Estimates, from a fitted model

For each compound: ML-estimated energy gap [eV]; ML-estimated volume per atom V₀ [Å³/atom]
KYb(IO3)4 is 3.32 15.86
Sn2SbS1.85Se0.15I3 is 1.60 33.0
K4Sm2Cr2O11 is 2.35 16.26
Co6H12Pt6O24 is 2.24 9.12
BaAlCuS3 is 2.94 22.1
Zn0.6Hg0.4Se is 1.00 24.8
I0.03Bi0.97SeBr is 1.51 29.2
Zr0.95Hf0.05O2 is 5.29 11.44